These calculated values have been blurred a little, so none is exact

Crystal & Space group & Case & Functional & Remark & Result \\
\hline
C & Fd-3m & Mg atom occupying a C site paired with O in place of one C atom & approximate HSE06 & - & binding energy for E_F pinned at the valence band's top 3.97 eV \\
zinc-blende GaSb & - & Ti_Ga–V_Ga complex with charge -2 & approximate r2SCAN & - & migration barrier (in all three dimensions) 1.2 eV \\
AlN & P63mc & Hf hopping via vacancies, wurtzite, on Al's site, paired with a vacancy of Al, charge -2 & approximate HSE06 & - & long-range migration barrier (in all three dimensions) 2.71 eV \\
HfZrO4 & Pc & Mg on Hf's site next to Mg on Hf's site, an ordered alloy & approximate HSE06 & the host may rearrange around Mg_Hf–Mg_Hf(-2); Mg_Hf–Mg_Hf(-4) can rearrange into a lower defect; Mg_Hf–Mg_Hf(-4) may not be converged & location of ε(-2/-4) above the valence band edge 2 eV \\
rock-salt ZrN & - & vacancy-mediated P_N (V_N partner) & approximate r2SCAN & - & energy barrier for diffusion (excluding formation) (in all three dimensions) 3.72 eV \\
alpha-Al2O3 & - & C on Al's site next to a vacancy of O & approximate HSE06 & C_Al–v_O(-1) can rearrange into a lower defect; C_Al–v_O can rearrange into a lower defect & complex binding energy, C_Al(-1) + v_O(0) → C_Al–v_O(-1) 2.29 eV \\
antiferrodistortive SrTiO3 & - & F on O's site next to F on O's site & approximate HSE06 & sensitive to the host's soft mode; the perfect host can distort, which the reference lacks & binding energy with the Fermi level at the conduction band's bottom -0.28 eV \\
zinc-blende InP & F-43m & C substituting for P adjacent to substitutional C on the P site & approximate HSE06 & the host may rearrange around C_P–C_P(0) & neutral binding energy 1.19 eV \\
Cu2O & Pn-3m & N on O's site next to Zn on Cu's site & approximate HSE06 & - & complex binding energy for total charge 0 1.13 eV \\
zinc-blende GaAs & - & Ga on the As site next to substitutional In on the Ga sublattice & approximate HSE06 & - & complex binding energy, Ga_As(+1) + In_Ga(0) → Ga_As–In_Ga(+1) 0.24 eV \\
α-quartz SiO2 & - & interstitial B atom, q = +3 & approximate HSE06 & - & hopping barrier for long-range diffusion (along [0 0 1]) 0.49 eV \\
CoSi2 & - & W_Co–V_Co complex, fluorite-type & approximate r2SCAN & - & diffusion barrier (in all three dimensions) 2.33 eV \\
alpha-quartz GeO2 & - & V_O defect adjacent to the Al_Ge substitutional defect & approximate HSE06 & - & thermodynamic +1/0 level above the valence band 3.16 eV \\
hafnon (HfSiO4) & - & Si_Hf-H_i complex & approximate HSE06 & - & energy of the +2/+1 transition above the valence band top -0.12 eV \\
orthorhombic Si2N2O & - & single N atom replacing O next to the O monovacancy & approximate HSE06 & - & binding energy (attraction positive) for N_O(0) + v_O(0) → N_O–v_O(0) -0.06 eV \\
BN & F-43m & nearest-neighbor pair of Be at a B site and substitutional Be on the B sublattice & approximate HSE06 & - & ε(-1/-2) above the valence band maximum 1.46 eV \\
diamond cubic Si & Fd-3m & Mn interstitial next to Au occupying one Si site & approximate HSE06 & - & CBM-referenced depth of ε(+1/0) 0.61 eV \\
LiTaO3 & - & interstitial Al atoms, q = +3, rhombohedral & approximate r2SCAN & - & activation energy for migration (within the (0 0 1) plane) 1.86 eV \\
Si3N4 & P63/m & migration of interstitial K, β-phase, charge +1 & approximate r2SCAN & - & hopping barrier for long-range diffusion (along [0 0 1]) 0.03 eV \\
4H-SiC & - & nearest-neighbour pair of the C_i defect and one C atom in an interstitial position & approximate HSE06 & - & +1/0 level, VBM-referenced 0.5 eV \\
bixbyite In2O3 & - & Zr substituting for In immediately neighbouring C occupying one O site & approximate HSE06 & at or just beyond a band edge in HSE06 & 0/-1 thermodynamic level (from VBM) 2.27 eV \\
zincite (ZnO) & - & complex of fluorine substituting for oxygen and the zinc vacancy & approximate HSE06 & - & thermodynamic charge transition level (0/-1) from the valence band 0.64 eV \\
GaN & - & Au_int [+1], wurtzite & approximate r2SCAN & - & migration barrier (within the (0 0 1) plane) 1.32 eV \\
cubic Y2O3 & Ia-3 & V_O vacancy beside a fluorine atom occupying an oxygen site & approximate HSE06 & - & defect-pair binding energy for F_O(+1) + v_O(+1) → F_O–v_O(+2) -0.16 eV \\